Neural-network predictions (not first-principles results).

Calculations on Cs6Y6TeS17 (P-3m1) with ML-HSE yield an estimated direct band gap of 2.09 eV.